| formula | symmetry | case | method | remark | result |
|---|---|---|---|---|---|
| monoclinic BeGaGeO4(OH) | P21/c | (100)-oriented surface, from the bulk band edges | ML-r2SCAN | - | ionization potential 8.0 eV |
| amorphous Ta56Si24Sr20 oxynitride with 40% N | - | - | ML-r2SCAN | a learned potential made the glass | formation energy -2.2 eV/atom |
| Sc<sub>3</sub>RuAg<sub>2</sub>(041) slab | Cmmm, No. 65 | - | ML-r2SCAN | - | surface energy 1.4 J/m² |
| Pm-3m Ti3InN(110) on R-3 CaSnO3(0001) | - | - | ML-r2SCAN+rVV10 | this method failed a lab check | work of separation 2.5 J/m² |
| Hf<sub>0.64</sub>Ti<sub>0.24</sub>Mg<sub>0.12</sub>O<sub>1.88</sub> glass | - | - | ML-r2SCAN | a learned potential made the glass | static dielectric constant 21 |
| AlAs<sub>0.875</sub>Sb<sub>0.125</sub>/In<sub>0.1875</sub>Al<sub>0.8125</sub>As<sub>0.75</sub>Sb<sub>0.25</sub> grown on InP(001) | - | - | ML-HSE06+SOC | this method failed a lab check | electron barrier from the first layer into the second 0.3 eV |
| SeAs(001) slab | C2/m, No. 12 | - | ML-r2SCAN | - | ionization potential 5.1 eV |
| SiTaAlO<sub>x</sub>N<sub>y</sub> glass (Si:Ta:Al = 66:19:15, O:N = 85:15) | - | - | ML-HSE06 | a learned potential made the glass | estimated gap with tail states 3.9 eV |
| Hf<sub>5</sub>C<sub>4</sub>N | Pbcm, No. 57 | - | ML-r2SCAN | - | estimated band gap 0.0 eV |
| Y2Pt4SnGe3 | P-4m2 | Sn and Ge on each other's sites, charge: 0 | ML-r2SCAN | - | energy to exchange two nearby atoms -0.1 eV |
| Bi2S6O21 | P-1 | Fe on S's site | ML-DD-RSH-CAM | further charges may be stable | transition level above valence band (+1/0) 1.8 eV |
| Ra<sub>2</sub>Li<sub>2</sub>Ga<sub>2</sub>H<sub>9</sub>F<sub>3</sub> | P-1, No. 2 | - | ML-r2SCAN | - | formation energy -1.2 eV per atom |